Machine-learning estimates for real and hypothetical materials:

Cu0.19Hf0.11Si0.7 glass | ML-r²SCAN (remark: a learned potential made the glass; the modulus is about 15% above a fully relaxed glass's) | modulus of elasticity in tension 107 GPa
amorphous Sb16Te51S33 | ML-r²SCAN+rVV10 (remark: a learned potential made the glass) | modulus of elasticity in tension 19.2 GPa